## Zn8Ge4Si4BiP15 [P1]
ML-DFT (r2SCAN) results
hole mass: 0.5 m_e

## ZnB2Se4 [I-42m, No. 121]
ML-r2SCAN+rVV10 results
hole mass: 0.6 m_e

## Cs2FeBiMoBr10 [P-1]
ML-r2SCAN+U+rVV10 results
hole mass: 7 m_e

## Cs2RbCa3In3Br18 [P312, No. 149]
ML-r2SCAN+rVV10 results
hole mass: 12 m_e

## Ac2MnSnO6 [C2/m]
ML-r2SCAN+U results
hole mass: 1.5 m_e

## K2SiS3 [P-1, No. 2]
ML-r2SCAN+rVV10 results
hole mass: 4 m_e

## NiHfBr6 [P-31m]
ML-r2SCAN+U+rVV10 results
hole mass: 2.5 m_e

## calcium vanadium tin oxide Ca7V2Sn7O32 [Immm, No. 71]
ML-DFT (r2SCAN) results
hole mass: 5 m_e

## manganese chromium oxide MnCr2O8 [P-3, No. 147]
ML-r2SCAN+U results
hole mass: 6 m_e

## barium molybdenum oxide BaMoO4 [C2/m, No. 12]
ML-DFT (r2SCAN) results
hole mass: 8 m_e

## C26H26N2S4 [P1, No. 1]
ML-r2SCAN+rVV10 results
hole mass: 7 m_e

## yttrium chromium uranium oxide YCrUO6 [P-31c, No. 163]
ML-r2SCAN+U results
hole mass: 7 m_e

## FeAsSe3 [P21/m, No. 11]
ML-r2SCAN+rVV10 results
hole mass: 0.9 m_e

## Sn3W(AsO4)6 [R3, No. 146]
ML-DFT (r2SCAN) results
hole mass: 20 m_e

## manganese platinum oxide MnPtO4 [P21/c, No. 14]
ML-r2SCAN+U results
hole mass: 2.8 m_e

## CsCu2AuS2 [C2]
ML-r2SCAN+rVV10 results
hole mass: 0.8 m_e